A fitted model's guesses for possibly hypothetical materials:

With ML-r2SCAN meta-GGA, we obtain for a (10-14)-oriented Ba5OS4 surface (space group R-3m) a surface energy of 0.37 J/m2.